Machine-learning estimates, not calculations

ML-r2SCAN+rVV10 gives TiRu (100) (Pm-3m) deposited on Ta2Ni (211) (I4/mcm) a work of separation of 5.1 J/m2. ML-r2SCAN+rVV10 predicts that V3Ge (111) (Pm-3n) deposited on CuAu3 (111) (Pm-3m) has a work of separation of 3.37 J/m2. ML-r2SCAN+rVV10 predicts that Ir3Si4 (100) (Pnma) deposited on CaSnO3 (01-12) (R-3) (remark: this method failed a lab check: work of separation) has a work of separation of 2.36 J/m2. ML-r2SCAN+rVV10 gives TaGe2 (10-11) (P6_222) deposited on ZnSiN2 (010) (Pna2_1) (remark: this method failed a lab check: work of separation) a work of separation of 2.05 J/m2. ML-r2SCAN+rVV10 gives BaSnO3 (110) (Pm-3m) deposited on YSF (10-10) (P6_3/mmc) a work of separation of 1.38 J/m2. ML-r2SCAN+rVV10 predicts that TaB2 (0001) (P6/mmm) deposited on NiF2 (101) (P4_2/mnm) (remark: this method failed a lab check: work of separation) has a work of separation of 1.55 J/m2. ML-r2SCAN+rVV10 predicts that V (100) (Im-3m) deposited on InGaSb2 (100) (P-4m2) [zincblende (110)] (remark: this method failed a lab check: work of separation) has a work of separation of 2.44 J/m2. ML-r2SCAN+rVV10 predicts that TiGa3 (112) (I4/mmm) deposited on SiO2 (10-10) (P3_221) (remark: this method failed a lab check: work of separation) has a work of separation of 2.67 J/m2. ML-r2SCAN+rVV10 predicts that P63/mmc NiSb(10-11) on Pm-3m YAg(110) has a work of separation of 2.69 J/m2. ML-r2SCAN+rVV10 predicts that Zr3AlN (001) (Cmcm) deposited on Mo3Si (111) (Pm-3n) has a work of separation of 4.02 J/m2. ML-r2SCAN+rVV10 gives Tc (0001) (P6_3/mmc) deposited on AlAs (110) (F-43m) (remark: this method failed a lab check: work of separation) a work of separation of 2.33 J/m2. ML-r2SCAN+rVV10 predicts that Fm-3m Ir(110) on R-3m MgAl2Se4(0001) (remark: this method failed a lab check: work of separation) has a work of separation of 1.14 J/m2. ML-r2SCAN+rVV10 predicts that NbRu (110) (P4/mmm) deposited on Ta2N (11-2-1) (P-31m) has a work of separation of 4.58 J/m2. ML-r2SCAN+rVV10 predicts that Ba5Ta4O15 (0001) (P-3m1) deposited on CrCl3 (0001) (R-3) has a work of separation of 0.33 J/m2. ML-r2SCAN+rVV10 predicts that Co2B (110) (I4/mcm) deposited on VN (100) (Fm-3m) has a work of separation of 3.33 J/m2. ML-r2SCAN+rVV10 gives Th (111) (Fm-3m) deposited on Ti3AlC2 (0001) (P6_3/mmc) a work of separation of 3.01 J/m2. ML-r2SCAN+rVV10 predicts that TiB2 (10-11) (P6/mmm) deposited on MoSi2 (101) (I4/mmm) has a work of separation of 3.17 J/m2. ML-r2SCAN+rVV10 predicts that Nb3Te4 (10-10) (P6_3/m) deposited on Cu2ZnGeS4 (110) (I-42m) (remark: this method failed a lab check: work of separation) has a work of separation of 0.92 J/m2. ML-r2SCAN+rVV10 gives Ta (111) (Im-3m) deposited on TaB2 (0001) (P6/mmm) a work of separation of 5.82 J/m2. ML-r2SCAN+rVV10 gives ScRh3 (111) (Pm-3m) deposited on LaCu2 (0001) (P6/mmm) a work of separation of 3.3 J/m2. ML-r2SCAN+rVV10 gives Cu3Au (110) (Pm-3m) deposited on ZrSi2 (021) (Cmcm) a work of separation of 2.78 J/m2. ML-r2SCAN+rVV10 gives P4/mmm Ba2Nb5O9(001) on I4/mcm W2B(211) a work of separation of 2.02 J/m2. ML-r2SCAN+rVV10 gives I4/mmm NbPd3(001) on P-6m2 NbN(10-12) a work of separation of 4.15 J/m2. ML-r2SCAN+rVV10 gives CoSi2 (111) (Fm-3m) deposited on NbBO4 (100) (I4_1/amd) (remark: this method failed a lab check: work of separation) a work of separation of 1.51 J/m2. ML-r2SCAN+rVV10 gives HfB2 (10-11) (P6/mmm) deposited on NaMgF3 (001) (Pnma) (remark: this method failed a lab check: work of separation) a work of separation of 1.12 J/m2. ML-r2SCAN+rVV10 predicts that Hf2Te (001) (C2/m) deposited on BeSe (110) (F-43m) (remark: this method failed a lab check: work of separation) has a work of separation of 0.47 J/m2. ML-r2SCAN+rVV10 predicts that Be (0001) (P6_3/mmc) deposited on Gd2BiO2 (001) (I4/mmm) has a work of separation of 2.38 J/m2. ML-r2SCAN+rVV10 gives FeNi3 (110) (Pm-3m) deposited on Ca3VN3 (010) (Cmcm) (remark: this method failed a lab check: work of separation) a work of separation of 1.4 J/m2. ML-r2SCAN+rVV10 gives VB2 (10-12) (P6/mmm) deposited on Rb2P3 (111) (Fmmm) (remark: this method failed a lab check: work of separation) a work of separation of 1.51 J/m2. ML-r2SCAN+rVV10 predicts that FeAl3Si2 (001) (Pbcn) deposited on Al (110) (Fm-3m) has a work of separation of 2.19 J/m2. ML-r2SCAN+rVV10 gives Be (0001) on top of YTaO4 (010) (M′-fergusonite structure) (remark: this method failed a lab check: a work of adhesion's change between two substrates) a work of separation of 0.7 J/m2. ML-r2SCAN+rVV10 gives Pm-3m YPt3(100) on Fm-3m Pd(111) a work of separation of 3.75 J/m2.